Every entry in this file is a machine-learned estimate of what the listed functional would return, not a calculated or measured result. Some random noise has been added.

ML-r2SCAN+rVV10 predicts the relaxed separation energy per unit area for the NiAl(110)/CoSi2(111) (fluorite structure) boundary decorated with S at 0.44 monolayer coverage (remark: this method has passed no lab check, and failed one on pairs that react) to be 0.8 J/m2.
For the relaxed separation work of the Pd(111)/Al-ended γ-LiAlO2-type LiAlO2(101) stack with 13.2 atoms/nm² of N between the layers (remark: this method failed a lab check: a work of adhesion's change between two substrates), ML-r2SCAN+rVV10 yields 0.51 J/m2.
In the ML-r2SCAN description of Al(111) on B-ended aluminium diboride-type HfB2(0001) with O at 0.78 monolayer coverage between them (remark: not checked against measurements), the relaxed separation work is 1.0 J/m².
Based on ML-r2SCAN, the work of separation for the CuZn(110)/Ni2B(101) (CuAl2 structure) interface after the addition of 4.2e14 atoms/cm² of O (remark: not checked against measurements) is estimated at 2.14 J/m².
The ML-r2SCAN value of the work of separation (relaxed, with the impurity staying on whichever surface gives the lower energy) for RuAl(110) on β-YF3-type YF3(001) with 0.57 ML of Ti between them (remark: not checked against measurements) is 1.2 J/m2.
The value we adopt for the ML-r2SCAN+rVV10 work of separation after relaxation of Cu(001) in contact with anti-anatase-type Mo2N(001) across an interface containing 0.62 ML of F (remark: this method has passed no lab check, and failed one on pairs that react) is 1.4 J/m2.
The ML-r2SCAN+rVV10 data give the work of separation for AgMg(110) on wurtzite-type GaN(10-10) with 5.1e14 C atoms per square centimetre between them (remark: this method failed its lab check) as 1.0 J/m².
For the Sn(100)/Fe2P-type Pd2Si(11-21) interface with 2/3 ML of C (remark: not checked against measurements), the ML-r2SCAN relaxed work of separation (cost per unit area of detaching the film, with the impurity on the more favourable face) is about 1.3 J/m2.
Evaluating the relaxed work of adhesion for an overlayer of Rh(111) on LiNbO3(11-20) (lithium niobate structure) with 1.1e15 O atoms per square centimetre at the buried interface (remark: not checked against measurements) with ML-r2SCAN gives about 0.06 J/m2.
ML-r2SCAN+rVV10 relaxed adhesion energy (work per area to split the interface, minimized over which surface keeps the impurity) for FeB-type HfSi(210) coated with Al3Sc(111), with 4.7e14 atoms/cm² of B at the boundary (remark: this method has passed no lab check, and failed one on pairs that react): 2.4 J/m2.
ML-r2SCAN+rVV10 relaxed adhesion energy (work per area to split the interface, minimized over which surface keeps the impurity) for the Sn(100)/rhombohedral trifluoride-type AlF3(01-12) interface after the addition of S at 0.20 monolayer coverage (remark: this method failed a lab check: a work of adhesion's change between two substrates): about 0.6 J/m².
The value we adopt for the ML-r2SCAN+rVV10 relaxed work of adhesion of the Pd(001)-on-RuO2(110) (rutile structure) interface carrying 1.1e15 atoms/cm² of S (remark: this method has passed no lab check, and failed one on pairs that react) is 0.9 J/m².
ML-r2SCAN+rVV10 predicts the work of separation after relaxation for rock salt-type NbN(001) coated with Pd(111), with 8.3e14 atoms/cm² of O at the boundary (remark: this method has passed no lab check, and failed one on pairs that react) to be about 1.1 J/m².
Note on a film of Ni(001) on Ta-ended TaN(0001) (ε-TaN structure) with P at 11.8 atoms per nm² at the interface (remark: this method has passed no lab check, and failed one on pairs that react): interfacial work of separation (both surfaces relaxed, impurity retained by the one that binds it more strongly) with ML-r2SCAN+rVV10 is 3.6 J/m2.
